Estimated by a model fitted to DFT

Compound, Space group, System, Functional, Result
polar orthorhombic HfO₂, Pca2₁, (Be(Hf) + F(O)) complex, ML-predicted DFT-HSE06, binding energy (positive if they attract) (Be_Hf(-2) + F_O(-1) → Be_Hf–F_O(-3)) 0.59 eV
α-SnO, P4/nmm, Hf on Sn's site next to In on Sn's site, ML-predicted DFT-HSE06, binding energy (positive if they attract) (Fermi level at the valence band's top) 0.04 eV
3C-SiC, -, (B(Si) + Be(C)) complex, surrogate DFT-HSE06, binding energy (positive if they attract) (B_Si(-1) + Be_C(-1) → B_Si–Be_C(-2)) 0.45 eV
α-Al₂O₃, R-3c, (Mn(Al) + Ti(Al)) complex, ML-DFT-HSE06, binding energy (positive if they attract) (Mn_Al(-1) + Ti_Al(-1) → Mn_Al–Ti_Al(-2)) -0.24 eV
hafnon (HfSiO₄), -, (B(Si) + Re(Hf)) complex, surrogate DFT-HSE06, binding energy (positive if they attract) (between neutral defects) 3.35 eV
α-quartz SiO₂, P3₂21, (Ga(O) + Ge(Si)) complex, surrogate DFT-HSE06, binding energy (positive if they attract) (Ga_O(0) + Ge_Si(0) → Ga_O–Ge_Si(0)) 1.03 eV
beta-Si₃N₄, -, (In(Si) + Hᵢ) complex, ML-estimated DFT-HSE06, binding energy (positive if they attract) (In_Si(-1) + H_i(-1) → In_Si–H_i(-2)) -0.35 eV
wurtzite GaN, P63mc, W on Ga's site next to interstitial N, ML-estimated DFT-HSE06, binding energy (positive if they attract) (Fermi level at the conduction band's bottom) 1.87 eV
β-Ga₂O₃, C2/m, (B(Ga) + Ca(Ga)) complex, surrogate DFT-HSE06, binding energy (positive if they attract) (B_Ga(0) + Ca_Ga(-1) → B_Ga–Ca_Ga(-1)) 0.42 eV
monoclinic ZrO₂, -, (Hf(Zr) + W(Zr)) complex, ML-estimated DFT-HSE06, binding energy (positive if they attract) (Fermi level at the conduction band's bottom) -0.02 eV
rhombohedral LaAlO3, R-3c, Mg on La's site next to P on Al's site, ML-predicted DFT-HSE06, binding energy (positive if they attract) (between neutral defects) 3.98 eV
AlN, -, (Ti(Al) + Kᵢ) complex, ML-estimated DFT-HSE06, binding energy (positive if they attract) (Ti_Al(0) + K_i(+1) → Ti_Al–K_i(+1)) 0.35 eV